Machine-learning estimates, not calculations

[ML-predicted r2SCAN] NiSi2, Cu_Si–V_Si pair, fluorite-type: diffusion barrier = 1.69 eV
[surrogate r2SCAN] SiC, +1 state of P atom at an interstitial site, 3C: hopping barrier for long-range diffusion = 1.87 eV
[estimated r2SCAN] InP (F-43m), interstitial He carrying total charge 0, zinc-blende: migration barrier = 0.82 eV
[ML-predicted HSE06] bixbyite Sc2O3, Se in interstitial configuration [0]: activation energy for migration = 1.42 eV
[estimated r2SCAN] Si, vacancy-assisted Cr on Si sites (with V_Si) carrying total charge -1, diamond-cubic: activation energy for migration = 1.42 eV
[ML-estimated r2SCAN] In2O3, Re_In-V_In pair in the -1 charge state, bixbyite: hopping barrier for long-range diffusion = 3.35 eV
[ML-predicted r2SCAN] rock-salt TaC, Ag_Ta bound to a nearest-neighbour Ta vacancy: kinetic barrier to long-range diffusion = 4.31 eV
[ML-predicted r2SCAN] ZrO2, I in interstitial configuration, q = +1, monoclinic: migration barrier = 1.83 eV
[ML-HSE06] HfO2 (Pca21), P migration by the vacancy mechanism, polar orthorhombic, on Hf's site, paired with a vacancy of Hf, charge -3: migration barrier = 3.75 eV
[estimated r2SCAN] BeO (P63mc), migration of interstitial As, wurtzite, charge +1: migration barrier = 1.3 eV
[surrogate r2SCAN] zinc-blende ZnSe, Pt in interstitial configuration [0]: energy barrier for diffusion (excluding formation) = 0.6 eV
[ML-r2SCAN] Al2O3, +1 state of mobile interstitial Pt, corundum: activation energy for migration = 1.73 eV
[ML-r2SCAN] BAs, mobile interstitial Mn in charge state 0, zinc-blende: rate-limiting migration barrier = 1.69 eV
[ML-r2SCAN] ZrSiO4 (I41/amd), In in interstitial configuration, q = +3, zircon-type: diffusion barrier = 0.37 eV
[surrogate r2SCAN] zinc-blende CdTe, F on interstitial sites with charge +1: migration enthalpy = 0.78 eV
[ML-estimated HSE06] Cu2O (Pn-3m), Zr in interstitial configuration in charge state +4, cuprite: migration barrier = 1.02 eV
[ML-estimated r2SCAN] C, As_int with charge +1, diamond-cubic: migration barrier = 4.57 eV
[surrogate r2SCAN] Si3N4, interstitial C atom in the -2 charge state, β-phase: migration barrier = 1.05 eV
[estimated r2SCAN] SnO (P4/nmm), Mo migration by the interstitial mechanism, tetragonal, charge +3: long-range migration barrier = 1.18 eV
[ML-predicted r2SCAN] YOF (R-3m), Sb migration by the vacancy mechanism, rhombohedral, on Y's site, paired with a vacancy of Y, charge -1: kinetic barrier to long-range diffusion = 3.42 eV
[ML-r2SCAN] CaF2, Zr_Ca-V_Ca pair [0], fluorite-type: rate-limiting migration barrier = 2.85 eV
[surrogate HSE06] wurtzite ZnO, H in interstitial configuration in charge state -1: rate-limiting migration barrier = 1.17 eV
[ML-predicted r2SCAN] TiO2 (P42/mnm), hydrogen migration by the interstitial mechanism, rutile, charge -1: migration enthalpy = 0.72 eV
[ML-predicted r2SCAN] α-quartz SiO2, B_i^+1: diffusion barrier = 1.55 eV